Compound & Symmetry & Theory & Bulk elastic modulus [GPa] \\
\hline
Ca$_{3}$Si$_{2}$GeN$_{6}$ & Cm & ML-r²SCAN & 135 \\